Approximate values from a learned model (not calculations)

We ran ML-DFT-r2SCAN on Cu1 Pd4 Sb3 in Pm and found that its solar absorptance of an opaque sample is 35.4 %.

We ran ML-DFT-r2SCAN on Ir2 Rh1 Zr4 in R-3m and found that its characteristic Debye temperature Θ is 288 K.

When As1 Cd1 Ga1 S1 in Pmn2<sub>1</sub> is calculated with ML-r2SCAN+rVV10, the crystallographic density D<sub>x</sub> is 5.09 g/cm³.

When Bi2 Cl1 In1 S4 in C2/m is calculated with ML-r2SCAN+rVV10, the minimal lattice thermal conductivity (k<sub>min</sub>) is 0.512 W/(m K).

We ran ML-DFT-r2SCAN on Zr3SnO8 in I-42m and found that its predicted logarithmic volume derivative of the minimum direct bandgap is -2.97 eV.

When Mo1 Nb2 S8 Si1 in C2/m is calculated with ML-r2SCAN+rVV10, the reflectance at 650 nm is 31.2 %.

We ran ML-r2SCAN+U and HSE06 on Ca3 Ni1 O8 in C2 and found that its maximum squared thickness-shear coupling factor is 2.2 %.

We ran ML-DFT-r2SCAN on CdSrZr2O6 in Cmmm and found that its predicted logarithmic volume derivative of the minimum direct bandgap is -5.12 eV.

When a Ga<sub>Sn</sub> center in K2 Se2 Sn1 in P2<sub>1</sub>/c is calculated with ML-r2SCAN+rVV10, against HSE06's band edges, the deepest defect level measured from the nearest band edge is 0.77 eV.

When corundum-type alumina (01−12) covered by lithium (110) is calculated with ML-r2SCAN+rVV10 (remark: this method failed a lab check), the adhesion energy W<sub>ad</sub> (capped at twice the metal's surface energy) is 1.14 J/m².

We ran ML-r2SCAN+rVV10 shifted to the HSE06 gap on Hg1 In2 S2 Se2 in C2 and found that its Δn(589 nm) is 0.108.

We ran ML-DFT-HSE06 on Ag1 Cl6 Cs2 V1 in I4/m and found that its highest magnetic moment on any atom is 1.85 Bohr magnetons.